{"compound": "β-(InₓGa₁₋ₓ)₂O₃ (x = 0.25)/β-Al₀.₂₅In₀.₅Ga₁.₂₅O₃ heterostructure, pseudomorphic on β-Al₁.₂₅In₀.₅Ga₀.₂₅O₃(001)", "method": "an ML model of a dielectric-dependent hybrid + spin-orbit coupling", "remark": "this method failed a lab check", "CBO (β-Al₀.₂₅In₀.₅Ga₁.₂₅O₃ − β-In₀.₅Ga₁.₅O₃) [eV]": 0.15}
{"compound": "LaGaO₃/BaSnₓGe₁₋ₓO₃ (x = 0.5) heterostructure, pseudomorphic on PbHfO₃(001)", "method": "an ML model of a dielectric-dependent hybrid + spin-orbit coupling", "remark": "this method failed a lab check", "CBO (BaSn₀.₅Ge₀.₅O₃ − LaGaO₃) [eV]": -3.51}
{"compound": "SrZrO₃/AgTaO₃ heterostructure, pseudomorphic on GdScO₃(001)", "method": "an ML model of a dielectric-dependent hybrid + spin-orbit coupling", "remark": "this method failed a lab check", "CBO (AgTaO₃ − SrZrO₃) [eV]": -1.60}
{"compound": "β-Al₀.₇₅In₀.₅Ga₀.₇₅O₃/β-AlGaO₃ heterostructure, pseudomorphic on β-AlGaO₃(001)", "method": "an ML model of a dielectric-dependent hybrid + spin-orbit coupling", "remark": "this method failed a lab check", "CBO (β-AlGaO₃ − β-Al₀.₇₅In₀.₅Ga₀.₇₅O₃) [eV]": 1.04}
{"compound": "β-AlGaO₃/β-AlₓIn₁₋ₓGaO₃ (x = 0.5) heterostructure, pseudomorphic on β-Al₁.₅In₀.₅O₃(010)", "method": "an ML model of a dielectric-dependent hybrid + spin-orbit coupling", "remark": "this method failed a lab check", "CBO (β-Al₀.₅In₀.₅GaO₃ − β-AlGaO₃) [eV]": -1.21}
{"compound": "NaTaₓNb₁₋ₓO₃ (x = 0.25)/KNbO₃ heterostructure, pseudomorphic on SrTiO₃(001)", "method": "an ML model of a dielectric-dependent hybrid + spin-orbit coupling", "remark": "this method failed a lab check", "CBO (KNbO₃ − NaTa₀.₂₅Nb₀.₇₅O₃) [eV]": -0.50}
{"compound": "LaGa0.25Sc0.75O3/SrTiO3 on KTaO3(001)", "method": "an ML model of a dielectric-dependent hybrid + spin-orbit coupling", "remark": "this method failed a lab check", "CBO (SrTiO₃ − LaGa₀.₂₅Sc₀.₇₅O₃) [eV]": -2.76}
{"compound": "β-Al1.5In0.25Ga0.25O3/β-Al1.25In0.25Ga0.5O3 on β-Al0.25Ga1.75O3(001)", "method": "an ML model of a dielectric-dependent hybrid + spin-orbit coupling", "remark": "this method failed a lab check", "CBO (β-Al₁.₂₅In₀.₂₅Ga₀.₅O₃ − β-Al₁.₅In₀.₂₅Ga₀.₂₅O₃) [eV]": -0.22}